Estimated by a model fitted to DFT

Q: What does surrogate HSE06 give for iron at an aluminum site next to an Y_Al substitution in α-Al2O3 (remark: shallow levels aren't counted)?
A: The +1/0 level, VBM-referenced is 1.27 eV.

Task: estimate the ML-HSE06 result for the C_Si-Se_C pair in 4H-SiC (remark: shallow levels aren't counted).
Answer: +2/+1 charge-state transition energy above the VBM 1.71 eV

Task: estimate the ML-r2SCAN result for migration of interstitial Ag in HfO2 [P21/c] (monoclinic, charge 0).
Answer: activation energy for migration 2.05 eV

Task: estimate the estimated HSE06 result for Cr at an interstitial site directly beside a single O vacancy in monoclinic ZrO2 [P21/c].
Answer: binding energy (positive if they attract) (v_O(-1) + Cr_i(-1) → v_O–Cr_i(-2)) 1.24 eV